All values below are estimates from a machine-learned model of what the named method would give, not calculations or measurements. Some random noise has been added.

For a system consisting of the complex formed by a substitutional vanadium atom and a substitutional Mg atom in C (Fd3̄m, no. 227), the estimated HSE06 binding energy for neutral pair from neutral constituents (positive if bound) is about 6.3 eV.
The short answer is that the estimated HSE06 binding energy Eb (isolated defects minus complex) for neutral pair from neutral constituents for interstitial Cr next to interstitial N in cubic BAs (F-43m) is 2.1 eV.
The table lists the estimated HSE06 Eb for neutral pair from neutral constituents (positive = bound) for the (Ag(i)–H(O)) defect complex in α-tin monoxide as 0.9 eV.
Evaluating the binding energy E_b (neutral defects, positive = bound) for the Coᵢ–Wᵢ pair in wurtzite BeO with estimated HSE06 gives 1.41 eV.
The predicted binding energy E_b (neutral defects, positive = bound) for Mn on Ga's site next to Pt on In's site in InGaZnO4 (P2/m, an ordered alloy), using estimated HSE06, is 0.4 eV.
The entry for the Te–Au complex (Te(O)–Au(i)) in α-tin monoxide records the estimated HSE06 E_bind (positive = bound) for neutral defects as -0.11 eV.
Entry for the Mo_Ga-F_Sb associate in gallium antimonide-I: estimated HSE06 complex binding energy (energy cost of separating the pair) for neutral defects = 0.3 eV.
In the case of Ag replacing Si next to S replacing C in zinc-blende silicon carbide, the binding energy (positive if they attract) (between neutral defects) from estimated HSE06 is 3.3 eV.
If you need the binding energy (positive if they attract) (between neutral defects) for interstitial Mn next to interstitial Pt in InGaZnO4 (P2/m, an ordered alloy), estimated HSE06 gives about 1.2 eV.
